Compound & Space group & Method & Mean imaginary part of the interband dielectric function from 800 to 2500 nm \\
\hline
CaMg$_{5}$Al$_{20}$Pt$_{12}$ & P1, #1 & ML-r2SCAN & 45.6 \\
NiRhBeSi & Pmmm, #47 & ML-r2SCAN & 20.5 \\